Cd2OSe in No. 62; ML-r2SCAN meta-GGA; phonon contribution to the Helmholtz free energy (T = 100 K) 25 meV atom⁻¹
Sc4AsPS2 in No. 10; ML-r2SCAN meta-GGA; density of states at the Fermi energy 0.37 per eV per atom